Surrogate-model predictions

With estimated r2SCAN+rVV10, we obtain for I4/mcm Mo5Ge3(100) on Pca21 HfO2(100) (remark: this method failed a lab check: work of separation) a W_sep of 1.57 J m-2.
Calculations on CaTiO3 (001) [Pnma] on top of Bi4Ge3O12 (110) [I-43d] with estimated r2SCAN+rVV10 yield a W_sep of 1.25 J m-2.